A fitted model's guesses for known or invented materials (not simulated directly)

Q: What does ML-r2SCAN give for a-SiO2–MgO–Ta2O5–Sc2O3 (45.5 mol% SiO2, 40.9 mol% MgO, 7.4 mol% Ta2O5, 6.2 mol% Sc2O3) (remark: a learned potential made the glass)?
A: The predicted gap with tail states is 4.17 eV.

Q: What does ML-r2SCAN give for amorphous As93Sc7 oxynitride with 35% N (remark: a learned potential made the glass)?
A: The predicted gap with tail states is 2.41 eV.

Q: What does ML-HSE06 give for amorphous Se82Sc18 oxynitride with 21% N (remark: a learned potential made the glass)?
A: The predicted gap with tail states is 3.56 eV.

Task: estimate the ML-HSE06 result for a-Ge48Ga20Se20Te12 (remark: a learned potential made the glass).
Answer: predicted gap without tail states 1.67 eV

Task: estimate the ML-r2SCAN result for amorphous Ti26Si25Al26La23 oxide (remark: a learned potential made the glass).
Answer: predicted gap with tail states 3.43 eV

Task: estimate the ML-HSE06 result for a-Sr0.65Si0.35O0.85N0.33 (remark: a learned potential made the glass).
Answer: predicted gap with tail states 3.15 eV

Task: estimate the ML-r2SCAN+D3 result for amorphous Ge18Sb24Si19Se11Te28 (remark: a learned potential made the glass).
Answer: predicted gap without tail states 1.12 eV

Q: What does ML-r2SCAN+D3 give for a-Se62As21Ga17 (remark: a learned potential made the glass)?
A: The predicted gap without tail states is 1.59 eV.